| Formula | Symmetry | Case | Functional | Remark | Result |
|---|---|---|---|---|---|
| Er3O4Cl | Cmcm | O vacancy, in the growth that favours it most | ML-r2SCAN with HSE06 band edges | further charges may be stable | formation energy (E$_F$ = E$_g$/2) -0.90 eV |
| BaSnO3/KTa0.75Nb0.25O3 on LaInO3(001) | - | - | an ML model of a dielectric-dependent hybrid + SOC | this method failed a lab check | valence band discontinuity ΔE$_v$ (positive if higher in the first layer) -0.47 eV |
| alpha-PbO2-type MgF$_2$ | - | - | ML-r2SCAN+rVV10 | - | predicted E$_g$ 7.71 eV |
| Cs5 Sb4 Sm1 Zn2 | Pmn2$_1$ | - | ML-r2SCAN+rVV10 | - | modulus of rigidity (G) 7.9 GPa |
| Sc(10-10)–single-layer MoTe$_2$ interface | - | - | ML-r2SCAN+rVV10 | - | work of separation without relaxation 1.84 J/m² |
| (100)-oriented La1 Zn4 surface | C2/m | - | ML-r2SCAN meta-GGA | - | surface energy σ 1.13 J/m² |
| Ge4 Nb9 Ni3 S6 Te18 | Pmc2$_1$ | Ge–Nb antisite pair, charge: 0 | ML-r2SCAN meta-GGA | - | formation energy of a close antisite pair 2.16 eV |
| Fm-3m LuS(100) on P-4m2 Si3Ge(110) [diamond structure (100)] | - | - | ML-r2SCAN+rVV10 | this method failed a lab check | work per unit area to separate the interface into two free surfaces 1.85 J/m² |
| non-crystalline gallium zinc aluminum silicon oxide (Ga$_{0.4}$Zn$_{0.26}$Al$_{0.22}$Si$_{0.12}$O$_{1.43}$) | - | - | ML-r2SCAN+rVV10 | a learned potential made the glass | ρ 4.37 g/cm3 |
| non-crystalline hafnium silicon aluminum oxide (Hf$_{0.51}$Si$_{0.45}$Al$_{0.04}$O$_{1.98}$) | - | - | an ML model of a learned potential | - | ρ 4.26 g/cm3 |
| TiPd4Mg2Sn | P-31m | - | ML-r2SCAN meta-GGA | - | formation energy per atom -0.65 eV/atom |
| Bi1 In1 S2 | R3m | - | ML-r2SCAN+rVV10 | without LO-TO splitting | highest optical phonon frequency at Γ 241 cm^-1 |
| (101)-oriented Mn1 Sb2 Si1 surface | I-42d | from the bulk band edges | ML-r2SCAN+rVV10 | - | IP 4.67 eV |
| Ba1 Cu1 Ni4 Zn7 | P1 | - | ML-PBEsol + SOC | - | room-temperature resistivity 29.0 μΩ·cm |
| non-crystalline Zr-H (49 at.% H, balance Zr, ρ = 2.478 g/cm³) | - | - | ML-r2SCAN+rVV10 | a learned potential made the glass | E-modulus 122 GPa |
| Mn6Be4Zn3O13 | P1 | - | ML-r2SCAN+U | - | effective mass of a hole (m*$_h$) 6.2 m_0 |
| interface of ZnCdSe (Zn content 37.5%) with InP, coherently strained to (001)-oriented GaSb | - | - | ML-HSE06 + SOC | this method failed a lab check | conduction band discontinuity ΔE$_c$ (positive if higher in the second layer) 0.01 eV |
| LiZr2Hf3SbO13 | P21 | - | ML-HSE06 hybrid DFT | - | predicted E$_g$ 5.50 eV |
| PtSn/GaP(100) interface | - | - | ML-r2SCAN with HSE06 band edges | this method failed a lab check | n-type Schottky barrier 1.35 eV |
| TiO2–Sc2O3 glass (77.3 mol% TiO2, 22.7 mol% Sc2O3) | - | - | ML-r2SCAN+rVV10 | a learned potential made the glass | ρ 3.92 g/cm3 |
| C2 Ge1 Hf1 O8 Sb1 | P2/m | - | ML-r2SCAN+rVV10 | - | electron effective mass 3.4 m_0 |
| (10-10)-oriented Se1 Te1 Zr1 surface | P6$_3$mc | - | ML-RPBE | - | energy of nitrogen adsorption with the revised Perdew–Burke–Ernzerhof (RPBE) functional 0.72 eV |
| In3Cu5IrO10 | P1 | - | ML-r2SCAN meta-GGA | - | predicted E$_g$ 0.00 eV |
| LuCu4 | P4/mbm | - | ML-r2SCAN meta-GGA | - | room-temperature resistivity 14.6 μΩ·cm |
| Ca2 Hf1 O6 Si1 | I4/m | - | ML-r2SCAN meta-GGA | - | ε$_s$ 23.8 |
| amorphous Fe63B37 oxynitride with 70% N | - | - | ML-r2SCAN+rVV10 | a learned potential made the glass | ρ 4.27 g/cm3 |
| RuOCl$_2$ homobilayer | - | - | ML-r2SCAN+rVV10 | this method failed a lab check | energy per unit area required to separate the layers 0.270 J/m² |
| VAu$_2$/AlGaSb$_2$(110) interface | - | - | ML-r2SCAN meta-GGA | - | interface energy 0.46 J/m² |
| K8Pb3SrCl16 | C2/m | - | ML-r2SCAN meta-GGA | - | ion-clamped dielectric constant (r²SCAN) 2.72 |
| Mn1 Si1 | P6$_3$/mmc | - | ML-r2SCAN meta-GGA | - | predicted E$_g$ 0.00 eV |
| H4Re2O9 | P-3c1 | - | ML-G0W0 with spin-orbit coupling | - | predicted E$_g$ 5.18 eV |
| non-crystalline S-As (21 at.% As, balance S) | - | - | ML-r2SCAN+rVV10 | a learned potential made the glass | ρ 2.53 g/cm3 |